Estimates, from a fitted model

Each compound, then its ML-estimated band gap [eV]
In0.05TePb0.95 0.35
AgRbRuS₅Zr 1.02
VZn₂Bi₀.₇₅Nd₀.₂₅O₆ 2.54
AsSe₂TeV 0.53
N₂NdOSb 2.21
Sr₀.₆Ca₀.₄F₂ 10.87
C₃.₄In₀.₆H₁₉Cs₁₉Hg₇N₄Se₁₉ 2.03
Cs₃Gd₀.₂₅Sm₀.₇₅Cl₆ 5.83
Rb₄S₅Tl₆ 1.78
Rh2CrNbO7 1.55
NiIr₁.₇Rh₀.₃S₄ 0.33
CaGa₂Hf₂S₈ 2.37
BSe₂Tl (No. 14) 1.86
AgI₆LaRb₂ 3.22
ZnAlPS 2.86
MnTe0.97S0.03 1.65
Na₀.₁₁N₀.₁₅Mg₀.₉₉Sc₀.₀₁O₂.₀₅ 4.11
BaInKSe₃ 2.66
BiO₆Sc₂Sm (No. 62) 3.17
Cr₂O₇Sb 1.71
BaCr₀.₀₃Ti₀.₉₇S₃ 0.30
MgS₀.₉₆Se₀.₀₄O₄ 7.94
Pb0.95Sr0.05Te 0.38
As₀.₃P₀.₇ 0.18